Surrogate-model predictions

formula & space group & system & functional & remark & result \\
\hline
zinc-blende CdTe & F-43m & Br_Te-Cl_Te pair & surrogate HSE06 & shallow levels aren't counted & thermodynamic +2/0 level above the valence band 1.41 eV \\
4H-SiC & P63mc & nearest-neighbour pair of Ge at a site normally held by C and the C-on-Si substitution & surrogate HSE06 & - & binding energy (positive if they attract) (C_Si(0) + Ge_C(0) → C_Si–Ge_C(0)) 1.46 eV \\
low quartz (SiO2) & - & interstitial Li next to interstitial Na & ML-estimated HSE06 & - & binding energy associated with Li_i(-1) + Na_i(+1) → Li_i–Na_i(0) 2.18 eV \\
hafnon, HfSiO4 & - & C_O-V_O complex & estimated HSE06 & shallow levels aren't counted & 0/-2 level, VBM-referenced 4.49 eV \\
β-Ga2O3 & - & interstitial Mn next to interstitial N & estimated HSE06 & - & energy gain upon Mn_i(+2) + N_i(0) → Mn_i–N_i(+2) 1.17 eV \\
alpha-Al2O3 & - & interstitial H atom and a single O atom replacing Al on neighbouring sites & estimated HSE06 & - & energy released by the reaction O_Al(+1) + H_i(+1) → O_Al–H_i(+2) 0.76 eV \\
wurtzite AlN & - & single O atom replacing N and Ta on the Al sublattice side by side & ML-HSE06 & - & pair binding energy at total charge +1 0.55 eV \\
rhombohedral LaAlO3 & R-3c & Ni interstitial with Zn occupying one La site as its nearest neighbour & surrogate HSE06 & shallow levels aren't counted & energy of the +2/+1 transition above the valence band top 1.29 eV \\
bulk 2H-MoS2 & - & La_Mo-Re_Mo complex & ML-HSE06 & - & Fermi-level-dependent binding energy at mid-gap 0.53 eV \\
ferroelectric orthorhombic HfO2 & - & 1NN complex of a single P atom replacing Hf with C on the O sublattice & ML-estimated HSE06 & - & charge-conserving binding energy for C_O(+2) + P_Hf(+1) → C_O–P_Hf(+3) 2.6 eV \\
wurtzite ZnO & P63mc & one Cl atom in an interstitial position and an interstitial Cr atom side by side & ML-predicted HSE06 & shallow levels aren't counted & +3/+2 thermodynamic level (from VBM) 0.94 eV \\
cubic Y2O3 & Ia-3 & extra Mn atom between lattice sites as a nearest neighbour of the Na interstitial & ML-HSE06 & - & neutral binding energy 0.83 eV \\
fluorite CaF2 & - & As on F's site next to Sc on Ca's site & estimated HSE06 & - & binding energy (positive if they attract) (As_F(-2) + Sc_Ca(+1) → As_F–Sc_Ca(-1)) 2.28 eV \\
monoclinic ZrO2 & P21/c & Fe_Zr substitution paired with tantalum on the zirconium site & ML-estimated HSE06 & shallow levels aren't counted & CBM-referenced depth of ε(-1/-2) 0.24 eV \\
tetragonal SrTiO3 & I4/mcm & V_Ti vacancy next to interstitial Cu & ML-predicted HSE06 & - & binding energy (positive if they attract) (v_Ti(-2) + Cu_i(+1) → v_Ti–Cu_i(-1)) 2.03 eV \\
bulk 2H-WS2 & - & vacancy of W next to interstitial Cr & surrogate HSE06 & - & neutral complex dissociation energy 4.01 eV \\
SnO2 & - & substitutional Sb on the Sn sublattice diffusing with a Sn vacancy in the -3 charge state, rutile & ML-predicted r2SCAN & - & migration barrier 3.11 eV \\
bixbyite In2O3 & - & Mo on In's site next to W on In's site & ML-predicted HSE06 & - & binding energy (positive if they attract) (Mo_In(+3) + W_In(+3) → Mo_In–W_In(+6)) -2.61 eV \\
zinc-blende InP & - & phosphorus replacing an indium atom beside lutetium replacing an indium atom & estimated HSE06 & shallow levels aren't counted & ε(+1/0) above the valence band maximum 1.01 eV \\
BAs & - & vacancy-mediated Hf_B (V_B partner) in charge state -4, zinc-blende & estimated r2SCAN & - & rate-limiting migration barrier 3.71 eV \\
cubic GaAs & - & Cu_Ga-N_i pair & surrogate HSE06 & - & binding energy (positive if they attract) (between neutral defects) 0.97 eV \\
silicon-I & - & complex of interstitial Cr and interstitial vanadium & estimated HSE06 & - & association energy (Cr$_{i}^{+}$ + vanadium$_{i}^{+}$ → (Cr$_{i}$–vanadium$_{i}$)$^{2+}$, > 0 is attractive) 0.33 eV \\
anatase TiO2 & - & interstitially diffusing Pt, q = +4 & ML-predicted HSE06 & - & rate-limiting migration barrier 1.87 eV \\
Ag & Fm-3m & Pt_Ag–V_Ag pair, fcc & ML-r2SCAN & - & diffusion barrier 0.9 eV \\